Properties predicted by machine learning for real and hypothetical materials (not first-principles results)

an ML model of a learned potential run on amorphous Si56La31Y13 oxide finished: density = 4.07 g/cm³
ML-r2SCAN+rVV10 run on C8H8FNO2 [P21/c] finished: estimated band gap = 3.26 eV
ML-HSE06 with spin–orbit coupling run on InxGa1−xAs (x = 0.6875)/AlAs1−xSbx (x = 0.5625) heterojunction, strained to GaSb (001) (remark: this method failed a lab check) finished: hole barrier from the first layer into the second = 0.07 eV
ML-r2SCAN+rVV10 run on glassy ZnO0.586N0.276 (remark: a learned potential made the glass) finished: formation energy = -1.03 eV/atom
an ML model of a dielectric-dependent hybrid with spin–orbit coupling run on β-In0.25Ga1.75O3/β-Al0.25In0.25Ga1.5O3 on β-Al0.25In0.25Ga1.5O3(010) (remark: this method failed a lab check) finished: electron barrier from the first layer into the second = 0.21 eV
ML-r2SCAN+rVV10 run on YGaSe3 [R3m], 300 K finished: isotopically pure lattice thermal conductivity = 7.4 W/(m K)
ML-r²SCAN run on ZrTa4 [I4/m] finished: estimated band gap = 0.00 eV
ML-r2SCAN+rVV10 run on SnPbSiS6 [P6322] finished: estimated band gap = 0.45 eV
ML-r2SCAN+rVV10 run on glassy (HfO2)0.741(SrO)0.244(Al2O3)0.015 (remark: a learned potential made the glass) finished: formation energy = -3.66 eV/atom
ML-r2SCAN+rVV10 run on Ti5Te8 [P-3m1] finished: plasma frequency = 1.72 eV
ML-r²SCAN run on Fr9Ca3Al3GeH20 [Fm-3m] (remark: without LO-TO splitting) finished: top optical phonon = 1572 cm⁻¹
ML-r²SCAN run on Cr2Sn3S7 [P-1] finished: electronic permittivity by r2SCAN = 11.0
ML-r2SCAN+rVV10 run on glassy As10Te69S21 (remark: a learned potential made the glass) finished: density = 5.10 g/cm³
ML-HSE run on Rb3AcLa2Ga4Te9S [Cm] finished: estimated band gap = 1.58 eV
ML-r²SCAN run on a-SiO2/a-HfO2 interface with Al–Po oxide interlayer (cation ratio 75:25) (remark: a learned potential made the glass; this method failed a lab check; the HfO2 is largely crystalline) finished: threshold shift = -0.397 V
ML-HSE run on Fr2ZrCl4F2 [C2/m] finished: estimated band gap = 5.22 eV
ML-r2SCAN+rVV10 run on MnS(100)/rhombohedral Al2O3(01-12) stack (remark: this method failed a lab check) finished: work of separation = 1.36 J/m²
ML-r2SCAN+rVV10 with HSE06 band edges run on film of monoclinic Ga2O3(100) on MgTe(10-10) finished: valence offset (film less substrate) = -2.89 eV
ML-r²SCAN run on NaRhNpO3 [Cmcm] finished: energy of formation = -2.20 eV per atom
ML-r²SCAN run on a-SiO2/a-HfO2 interface with Al–Na oxide interlayer (cation ratio 50:50) (remark: a learned potential made the glass; this method failed a lab check; the HfO2 is largely crystalline) finished: threshold shift = -0.846 V
ML-r2SCAN+rVV10 run on K2PrCl5 [Pnma], 300 K finished: isotopically pure lattice thermal conductivity = 0.78 W/(m K)
ML-r²SCAN run on Nb3Rh on top of AlSb(110) finished: interface energy = 0.63 J/m²
ML-r2SCAN with HSE06 band edges run on RaZnAsF [P4/nmm], V_Zn (remark: further charges may be stable) finished: transition level above valence band (0/-1) = 0.07 eV
ML-r²SCAN run on Sr2NiAu [Amm2] finished: bulk modulus = 39.2 GPa